Ag₆NbVSe₈ [P4̄m2, tetragonal]; ML-r²SCAN+rVV10 shifted to the HSE06 gap; direct absorption onset at α = 1 μm⁻¹: 1.97 eV
Sr₃In₂Bi₄ [C2/c, monoclinic]; ML-r²SCAN+rVV10; SOC-corrected formation energy: -0.70 eV per atom
Ti4PtZn5 [P4/mmm]; ML-r2SCAN; figure of merit ρ0λ: 16.9 ×10⁻¹⁶ Ω m²
Mg15Sc7HgRh7 [P21/m]; ML-r2SCAN; maximum ρλ over the transport axes: 27.3 ×10⁻¹⁶ Ω m²
TlGaTeO₆ [P3̄1c, trigonal]; ML-r2SCAN; longitudinal sound velocity: 5.63 km/s
rhombohedral Bi(0001) grown on cubic AlSb(100), fit 2; ML-r²SCAN+rVV10; shortest interfacial contact distance: 2.84 Å
Ga2IrAgZn4 [Amm2]; ML-r2SCAN; reflectivity at 550 nm: 55.4 %
cubic FeCo(110) grown on orthorhombic NaMgF₃(001); ML-r²SCAN+rVV10; shortest interfacial contact distance: 2.11 Å
Y₄N₂O₂S [C2/m, monoclinic]; ML-r²SCAN+rVV10 and r²SCAN; effective mass of the electron polaron: 1.40 mₑ
trigonal Ge₃N₄(101̄0)/cubic AlP(110) heterointerface; ML-r²SCAN+rVV10 with HSE06 band edges; ΔEc (Ge₃N₄ relative to AlP): 0.98 eV
Na₂CaPd₂O₆ [C2/m, monoclinic]; ML-r²SCAN shifted to the HSE06 gap; Abbe number Vd: 9.6
ZnBeS₂ [Pmn2₁, orthorhombic], T/K = 300; ML-r2SCAN; 100 × τ_4ph⁻¹/τ_total⁻¹ for heat-carrying modes: 6.3
Na₆TaAsSe₈ [P4̄m2, tetragonal]; ML-r²SCAN+rVV10; energy offset of the second conduction band from the first: 0.72 eV
CdZn₂S₃ [Cc, monoclinic]; ML-r2SCAN; lattice vibrational free energy at 298 K: -14 meV atom⁻¹
V₂Cd₂C [P3̄m1, trigonal]; ML-r2SCAN; Pugh's ductility index (B/G): 1.87
YH₂/Si(110) interface; ML-r²SCAN with HSE06 band edges (remark: this method failed a lab check); ΦBp: 0.81 eV
BaGeSeS [P63mc]; ML-r²SCAN+rVV10; predicted hydrostatic deformation potential of the lowest direct gap (dE/d ln V): 2.67 eV
Y₂NiPd₃Ge₄ [P4̄m2, tetragonal]; ML-r2SCAN; Fermi-level DOS including spin-orbit effects: 0.523 per eV per atom
Rb3TaSe4 [I-43m]; ML-r²SCAN+rVV10; energy offset of the second conduction band from the first: 0.02 eV
Fr₂InSi₄O₁₀F [I4/m, tetragonal]; ML-r2SCAN; lattice vibrational free energy at 600 K: -41 meV atom⁻¹
C5H4N2O5Pb [P21/c]; ML-r²SCAN+SOC; spin-splitting parameter α of the valence band: 0.0000 eV Å
Si₃Co₂Al [P3̄m1, trigonal]; ML-r2SCAN; net magnetization: 0.001 μB per atom
YTlO2S [P3m1]; ML-r2SCAN; hole effective mass in the ab plane: 1.13 mₑ
Mg20Po5Te3Se10S2 [Pm]; ML-r²SCAN+rVV10; lattice vibrational free energy at 200 K: 5.0 meV atom⁻¹
La₃Si₂Ge₄Au₉ [P1̄, triclinic]; ML-r2SCAN; L* value: 78.8
GaAl₃P₄ [P4̄3m, cubic]; ML-r2SCAN; magnitude of dh: 0.00 pC/N
Ti₃Al₁₄Si₆Ag₆O₄₂ [Pna2₁, orthorhombic]; ML-r2SCAN; energy offset of the second conduction band from the first: 0.02 eV
KEuBr3 [I4/mcm]; ML-r²SCAN+rVV10; energy separation to the next valence band of the same spin: 0.000 eV
Ba4Fe8SnPb3O24 [Pm]; ML-HSE06; predicted minimum direct band gap: 2.42 eV
Zn3P2 [P42/nmc]; ML-r²SCAN shifted to the HSE06 gap; Δn(589 nm): 0.082
Sr2OIF [Cmme]; ML-r²SCAN+rVV10; C11: 71 GPa
CoSb₈ [I4/mmm, tetragonal]; ML-r2SCAN; lattice vibrational free energy at 600 K: -227 meV atom⁻¹